Estimates, from a fitted model

# ML-estimated C12 [GPa]; ML-estimated volume per atom [Å³]; ML-estimated linear thermal expansion coefficient [10⁻⁶ K⁻¹]; ML-estimated coefficient of thermal conductivity [W/(cm K)]; ML-estimated formation energy [eV/atom]
Mo3Sb5.84Te1.16 74 22.5 11 0.0382 -0.16
Ga31V17 78 15.02 13 0.050 -0.21
Ta0.2W0.8 197 16.17 5.1 1.19 -0.08
Cd2Ge 38.1 22.7 18 0.121 0.01
BaTi2Pb2O7 96 13.78 10 0.0128 -2.66
LaTiTlO4 79 14.83 12 0.0135 -2.97
cubic Cs2TlBiCl6 [Fm-3m] 11.7 35.5 27 0.00357 -1.58
ErMn4Al8 32.7 15.26 13 0.138 -0.33
SrSn3 30.4 28.2 19 0.127 -0.49
Ta0.91Zr0.09 145 18.59 6.7 0.303 -0.03
Mg0.99Mn0.01O2H2 42.6 8.19 14 0.157 -1.92
Ca0.01Mg0.002Mn0.98Co0.008CO3 96 10.33 13 0.0407 -1.85
TiCuO3 85 10.98 7.8 0.0408 -2.30
Ir(WO4)2 98 13.48 5.2 0.056 -1.72
hexagonal MgAs [P6_3/mmc] 38.5 21.7 14 0.0239 -0.59
K2AgBiCl6 21.3 29.3 25 0.00422 -1.45
Cr4LiSiB2 70 10.36 11 0.154 -0.37
Zn0.74Fe0.18Mg0.02Ca0.06Al1.99O4 166 9.57 6.5 0.069 -3.06
Sn3CoNb2S9 23.2 21.2 14 0.0083 -0.76
PrBr0.94Cl0.06O 46.5 20.4 18 0.0214 -3.30
Pt0.25Ga0.75 73 16.81 14 0.150 -0.47
Co0.8Fe0.2 154 11.38 10 0.96 -0.04
AlZn2 54 15.51 22 0.78 -0.07
V0.6In0.4 73 16.83 11 0.055 -0.03
MgTa2Pb3O9 80 13.38 7.2 0.0146 -2.37
Al0.59Pd3.41 162 14.57 12 0.458 -0.38
Sc0.2Lu0.8PO4 35.2 11.55 5.2 0.070 -3.35
cubic TlRbCl2 [Fm-3m] 8.2 33.2 34 0.0064 -1.62
Na3NbCl8 10.2 25.4 34 0.0080 -1.79
In0.04Zn0.96 47.7 15.50 26 0.65 -0.05
PdNiF6 8.7 11.83 16 0.0388 -1.72
Mn2.43Fe0.47Ca0.12Al1.782In0.198Si3O12 112 9.93 5.9 0.0377 -2.88